Surrogate-model predictions

## monoclinic HfO2 (P21/c), Li on Hf's site next to Zr on Hf's site
ML-predicted DFT-HSE06 results
binding energy (> 0 is attractive) for neutral pair from neutral constituents: 0.06 eV